Crystal, Symmetry, Theory, Density of states at the Fermi level [per eV per atom]
In4Mn4La5, "P4mm, tetragonal", ML-DFT-r2SCAN, 0.687
Pt12CaP3, "P4/mmm, tetragonal", ML-DFT-r2SCAN, 0.463
Pt15Co2Ti2, "R-3m, rhombohedral", ML-DFT-r2SCAN, 0.78
Ga4RuNi3Dy2, "P-4m2, tetragonal", ML-DFT-r2SCAN, 0.497
ordered Sc3Te0.5Se1.5As, "C2/m, monoclinic", ML-DFT-r2SCAN, 0.447
Sn4Sr3Hf2, "R3m, rhombohedral", ML-DFT-r2SCAN, 0.377
BaAlGe, P-6m2, ML-DFT-r2SCAN, 0.461
LaAg2MgBa, "P1, triclinic", ML-DFT-r2SCAN, 0.81
La4SiSbS2, "P2/m, monoclinic", ML-r²SCAN+rVV10, 0.287
Ga2W, "C2/m, monoclinic", ML-DFT-r2SCAN, 0.243
Ca2GaIn3, Cm, ML-DFT-r2SCAN, 0.328
Ti2Te, "Cmcm, orthorhombic", ML-DFT-r2SCAN, 0.695
MgPdLaTe3, "P21/m, monoclinic", ML-r²SCAN+rVV10, 0.363
Ir9Mg6Ba2O25, "I4/mmm, tetragonal", ML-DFT-r2SCAN, 0.247
BiPd4Sb, "C2/m, monoclinic", ML-DFT-r2SCAN, 0.408
Y5Co4, C2/m, ML-DFT-r2SCAN, 0.584
Ga2Rh4MnRu, "P4/mmm, tetragonal", ML-DFT-r2SCAN, 0.444
Ge3NiPt2Pd3, "P-62m, hexagonal", ML-DFT-r2SCAN, 0.261
La3Sb4Al2, C2/m, ML-DFT-r2SCAN, 0.411
Zr6Si4Ge4Ir7Rh7, C2/m, ML-DFT-r2SCAN, 0.412
Co5In15Y2Ce3, "Pnnm, orthorhombic", ML-DFT-r2SCAN, 0.456
In2EuP2, "P63/mmc, hexagonal", ML-r²SCAN+rVV10, 0.0292
BiLa6As2Se3, "C2/m, monoclinic", ML-r²SCAN+rVV10, 0.400
Ga11AgLa, "C2/m, monoclinic", ML-DFT-r2SCAN, 0.360